These calculated values have been blurred a little, so none is exact.

Q: What is the approximate r2SCAN ΔE_seg (Si0.5Ge0.5 bulk → interface) for interstitial hydrogen at the interface of Si0.5Ge0.5 grown on (001)-oriented germanium (2D concentration of 1.55×10¹⁴ atoms per cm²) (remark: the alloy is an ordered stand-in)? A: about 0.04 eV.
In the approximate HSE06 description of substitutional Se on the P site at the In0.5Al0.5P/In0.5Ga0.5P(001) interface (2D concentration of 1.55×10¹⁴ atoms per cm²), the ΔE_seg (In0.5Al0.5P bulk → interface) is about 0.03 eV.
The ΔE_seg (In0.5Al0.5As bulk → interface) for C in place of As or P at the interface of In0.5Al0.5As on InP(001) (1.43×10¹⁴ per cm²), according to approximate HSE06, is about 0.19 eV.
For the ΔE_seg (In0.5Ga0.5P bulk → interface) of Te in place of As or P at the interface of In0.5Ga0.5P on GaAs(001) (1.56×10¹⁴ per cm²), approximate r2SCAN yields -0.1 eV.
The ΔE_seg (GaAs bulk → interface) that approximate HSE06 assigns to indium sitting on aluminum or gallium sites where the Al0.25Ga0.75As layer meets the underlying GaAs(001) (2D concentration of 1.56×10¹⁴ atoms per cm²) is -0.01 eV.
For the ΔE_seg (In0.5Ga0.5As bulk → interface) of Fe in place of Ga or In at the interface of In0.5Ga0.5As on InP(001) (1.43×10¹⁴ per cm²), approximate HSE06 yields about -0.10 eV.
For Te in place of Ge or Si at the interface of Si0.5Ge0.5 on Ge(001) (0.78×10¹⁴ per cm²) (remark: the alloy is an ordered stand-in), the approximate r2SCAN energy change on moving the impurity from bulk germanium to the interface is about -0.2 eV.
For the energy change on moving the impurity from bulk germanium to the interface of GaAs on Ge(110) with Mg incorporated on Ge sites at the interface (2D concentration of 1.46×10¹⁴ atoms per cm²), approximate HSE06 yields about -0.42 eV.
For Be in place of Ge or Si at the interface of Si0.75Ge0.25 on Si(110) (0.6×10¹⁴ per cm²) (remark: the alloy is an ordered stand-in), approximate r2SCAN gives the ΔE_seg (Si0.75Ge0.25 bulk → interface) as 0.04 eV.
